Predictions of a model fitted to DFT for real and hypothetical materials (not calculations)

ML-HSE06 hybrid DFT run on amorphous Si61La39 oxide (remark: a learned potential made the glass) finished: estimated bandgap with tail states = 5.80 eV
ML-HSE06 hybrid DFT run on a-S-Se-Ge-Si-As (30 at.% Se, 22 at.% Ge, 12 at.% Si and 4 at.% As, balance S) (remark: a learned potential made the glass) finished: estimated bandgap without tail states = 2.57 eV
ML-HSE06 hybrid DFT run on a-Al24.7Si13.3O58.9N3.1 (remark: a learned potential made the glass) finished: estimated bandgap with tail states = 4.93 eV
ML-r²SCAN+D3 run on amorphous As19Ge22Se59 (remark: a learned potential made the glass) finished: estimated bandgap without tail states = 1.67 eV